Learned estimates of DFT results

ML-DFT-PBEsol gives CMn3Se2 (Immm) a room-temperature resistivity of 85 μΩ·cm.

ML-DFT-PBEsol predicts that CdNb2Se4 (C2/m) has a room-temperature resistivity of 145 μΩ·cm.

ML-DFT (r2SCAN) gives Cu5Si2S (C2/m) a room-temperature resistivity of 20.7 μΩ·cm.

ML-DFT-PBEsol predicts that BGeSc (P4/nmm) has a room-temperature resistivity of 18.1 μΩ·cm.

ML-DFT (r2SCAN) predicts that B2BeCCuLa (Immm) has a room-temperature resistivity of 25.4 μΩ·cm.

ML-DFT (r2SCAN) predicts that As2Ga2Zn (Pmn21) has a room-temperature resistivity of 49 μΩ·cm.

ML-DFT (r2SCAN) gives CaMg5 (P6/mmm) a room-temperature resistivity of 10.0 μΩ·cm.

ML-DFT (r2SCAN) predicts that In3Nb2O4 (I4/m) has a room-temperature resistivity of 43.1 μΩ·cm.